{"formula": "amorphous Al46B34Si20 oxide", "xc": "ML-r2SCAN+rVV10", "remark": "a learned potential made the glass", "formation energy [eV/atom]": -2.90}
{"formula": "a-Sc–C (7 at.% Sc and 93 at.% C, ρ = 3.274 g/cm³)", "xc": "ML-r2SCAN+rVV10", "remark": "a learned potential made the glass", "formation energy [eV/atom]": 0.56}
{"formula": "a-Al-La-Y-O-N (cation ratio Al:La:Y = 85:8:7, N/(N+O) = 0.63)", "xc": "ML-r2SCAN+rVV10", "remark": "a learned potential made the glass", "formation energy [eV/atom]": -2.08}
{"formula": "a-In0.58Sn0.2Ga0.14Ba0.08Ox", "xc": "ML-r2SCAN+rVV10", "remark": "a learned potential made the glass", "formation energy [eV/atom]": -1.89}
{"formula": "a-Te–Se (44 at.% Te and 56 at.% Se)", "xc": "ML-r2SCAN+rVV10", "remark": "a learned potential made the glass", "formation energy [eV/atom]": 0.10}
{"formula": "amorphous Co–Ni–Nb–Si alloy (48 at.% Co, 20 at.% Ni, 13 at.% Nb and 19 at.% Si)", "xc": "ML-DFT (r2SCAN)", "remark": "a learned potential made the glass", "formation energy [eV/atom]": -0.16}
{"formula": "amorphous Zr51Au32Ta17 oxide", "xc": "ML-r2SCAN+rVV10", "remark": "a learned potential made the glass", "formation energy [eV/atom]": -2.87}
{"formula": "a-Hf0.68Lu0.22Si0.1Ox", "xc": "ML-r2SCAN+rVV10", "remark": "a learned potential made the glass", "formation energy [eV/atom]": -3.67}
{"formula": "a-Ag–Ge–Te–S (26 at.% Ag, 7 at.% Ge, 33 at.% Te and 34 at.% S)", "xc": "ML-r2SCAN+rVV10", "remark": "a learned potential made the glass", "formation energy [eV/atom]": -0.02}
{"formula": "amorphous Si53Al38Nb9 oxide", "xc": "ML-r2SCAN+rVV10", "remark": "a learned potential made the glass", "formation energy [eV/atom]": -3.00}
{"formula": "amorphous Fe–Zr–Si alloy (67 at.% Fe, 12 at.% Zr and 21 at.% Si)", "xc": "ML-DFT (r2SCAN)", "remark": "a learned potential made the glass", "formation energy [eV/atom]": -0.14}
{"formula": "amorphous Si61Ir17B15Ba7 oxide", "xc": "ML-r2SCAN+rVV10", "remark": "a learned potential made the glass", "formation energy [eV/atom]": -2.72}